Q: What does ML-r2SCAN give for Pd4Zn3In (space group R-3m)?
A: The Debye temperature is 215 K.

Task: estimate the ML-r2SCAN+U shifted to the HSE06 gap result for InMo2O6 (space group P3).
Answer: refractive index n (λ = 589 nm) 2.4

Q: What does ML-r2SCAN give for La₂Mg₅Ag₅ (space group Pmmm)?
A: The imaginary part of the interband dielectric function at 5 eV is 4.7.

Task: estimate the ML-r2SCAN result for Dy2MgHf4O12 (space group P-1) (at 300 K).
Answer: ω at 50% κph accumulation 52 cm-1

Q: What does ML-r2SCAN give for VY2 (space group I41/amd)?
A: The Fermi-level spin polarization is -1 %.

Task: estimate the ML-r2SCAN result for Cs₃RbIrO₄ (space group P2₁).
Answer: hole DOS effective mass 15 m0

Task: estimate the ML-r2SCAN+rVV10 result for Sr₂ZnSbAs (space group Cmc2₁) (300 K).
Answer: coherences' conductivity κC as a percentage of total lattice thermal conductivity 5

Task: estimate the ML-r2SCAN+U result for YBiO3 (space group Pnma) (at 300 K).
Answer: anharmonic linewidth/frequency (heat-capacity-weighted, %) 2.6

Task: estimate the ML-r2SCAN result for NiRuPd (space group Cm).
Answer: net spin moment 0.01 μB per atom

Task: estimate the ML-r2SCAN and r2SCAN+rVV10 result for CdSe (space group P6₃mc).
Answer: highest LO frequency of the IR-active modes 205 cm-1

Q: What does ML-r2SCAN give for Y3Zn3Ga8 (space group Immm)?
A: The optical reflectivity R at 450 nm is 63 %.

Q: What does ML-r2SCAN give for Zr5Zn24In3Ga4 (space group P1)?
A: The universal elastic anisotropy (AU) is 0.26.

Q: What does ML-r2SCAN give for In₂Zr₂C₂NHF (space group R3m)?
A: The total density of states (TDOS) at EF is 0.16 per eV per atom.

Task: estimate the ML-r2SCAN+rVV10 with HSE06 band edges result for Pa-3 CuS2(100) on P4/mmm K2PdCl4(111) (remark: this method failed a lab check).
Answer: p-type Schottky barrier 1.9 eV

Task: estimate the ML-r2SCAN result for CoPd(SO4)2 (space group C2/m).
Answer: electronic polarizability 16 Å³ per formula unit

Task: estimate the ML-r2SCAN+rVV10 and r2SCAN result for BaSrBeAs₂ (space group Cmc2₁).
Answer: electron polaron binding energy 26 meV